# ML estimates (not calculations)

According to ML-r2SCAN+rVV10, single-layer bismuth oxybromide supported on osmium (0001) has a unrelaxed work of separation of 0.50 J/m².
At the ML model of a dielectric-dependent hybrid+SOC level, a potassium tantalate/strontium germanate heterostructure (substrate: KNbO₃(001)) (remark: this method failed a lab check) shows an electron barrier from the first layer into the second of -1.37 eV.
According to ML-r2SCAN+rVV10, Ga₂BaSe₄ (space group I422, no. 97) has a mean electron effective mass of 0.36 electron masses.
According to ML-r²SCAN, Ga₃Al₄Ge (space group Immm, no. 71) has a resistivity at 300 K of 8.6 μΩ cm.
According to ML-HSE06+SOC, an AlSb₀.₈₇₅As₀.₁₂₅/InP₀.₇₅As₀.₂₅ heterostructure (substrate: InAs(110)) (remark: this method failed a lab check) has a hole barrier from the first layer into the second of 0.38 eV.
According to ML-r2SCAN+rVV10, glassy (SiO₂)₀.₄₂₅(HfO₂)₀.₄₂₅(Al₂O₃)₀.₁₄₉ (remark: a learned potential made the glass) has a Young's modulus of 105 GPa.
According to ML-r2SCAN with hybrid band edges, the a-Nd₀.₇Al₀.₃O₁.₀₉N₀.₂₇/Si₃Ge interface (remark: a learned potential made the glass; this method failed a lab check; 4f levels left out) has an electron barrier of 1.61 eV.
At the ML-r2SCAN+rVV10 with HSE06 band edges level, P4/nmm ThOSe(001) on Fd-3m MgAl2O4(111) shows a valence offset (film less substrate) of 0.67 eV.